According to ML-r2SCAN+rVV10, tetragonal Bi₂OS₂ (space group P4/nmm) has a F_vib(200 K) of 7.1 meV/atom.
At the ML-r2SCAN meta-GGA level, cubic Ga₂Ce₂O₇ (space group Fd3̄m) shows a F_vib(200 K) of 49.2 meV/atom.
At the ML-r2SCAN meta-GGA level, trigonal ZrSc₂Ag₂S₆ (space group P3̄1m) shows a F_vib(200 K) of 11.3 meV/atom.
According to ML-r2SCAN meta-GGA, orthorhombic Pt₂MgZr₂ (space group Immm) has a F_vib(200 K) of -0.7 meV/atom.
According to ML-r2SCAN meta-GGA, monoclinic Sn₂C₃O₁₀ (space group C2/c) has a F_vib(200 K) of 98.4 meV/atom.
According to ML-r2SCAN meta-GGA, orthorhombic AgPtK (space group Imma) has a F_vib(200 K) of -17.6 meV/atom.
At the ML-r2SCAN meta-GGA level, Rb4Ir2O9 (space group P-3m1) shows a F_vib(200 K) of 28.4 meV/atom.
According to ML-r2SCAN meta-GGA, monoclinic WZn₃O₆ (space group P2₁/c) has a F_vib(200 K) of 49.1 meV/atom.
At the ML-r2SCAN meta-GGA level, orthorhombic WRa₂O₅ (space group Pnma) shows a F_vib(200 K) of 33.8 meV/atom.
At the ML-r2SCAN meta-GGA level, hexagonal ReZnN₂ (space group P6₃mc) shows a F_vib(200 K) of 58.6 meV/atom.
At the ML-r2SCAN+rVV10 level, monoclinic Na₄OBr₂ (space group Cm) shows a F_vib(200 K) of 4.7 meV/atom.
According to ML-r2SCAN meta-GGA, orthorhombic Ni₄Mn₃Si₄ (space group Immm) has a F_vib(200 K) of 31.2 meV/atom.